Surrogate-model predictions

| Crystal | Symmetry | System | Functional | Remark | Result |
|---|---|---|---|---|---|
| YO2 | P21/m | (101) surface | ML-r²SCAN+rVV10 | - | surface energy per unit area 1.16 J/m² |
| C14H12N2O4Pb | P-1, no. 2 | (100)-oriented surface | ML-r²SCAN+rVV10 | - | surface energy per unit area 0.15 J/m² |
| AgMg2InS4 | I-42m, no. 121 | (001)-oriented surface | ML-r²SCAN | - | VBM depth below vacuum 6.17 eV |
| single-layer MoSi2N4/graphite interface | - | - | ML-r²SCAN+rVV10 with HSE06 band edges | this method failed a lab check | Schottky barrier to the conduction band 0.98 eV |